CuBa2TeO6(100) slab (C2/m) by ML-DFT-r2SCAN => surface energy 0.90 J/m2
NiLa2(01-11) slab (P3m1) by ML-DFT-r2SCAN => surface energy 0.70 J/m2
LuY2OBiC3 (P63mc), (10-10) surface by ML-DFT-r2SCAN => surface energy 1.14 J/m2
GeB12O2(20-1) slab (Cm) by ML-DFT-r2SCAN => surface energy 2.45 J/m2